Machine-learning estimates, not calculations

| Compound | Symmetry | System | Method | Binding energy (positive if they attract) (Nb_Y(0) + v_Y(-3) → Nb_Y–v_Y(-3)) [eV] |
|---|---|---|---|---|
| cubic Y2O3 | Ia-3 | Nb on Y's site next to a vacancy of Y | ML-hybrid DFT (HSE06) | 0.31 |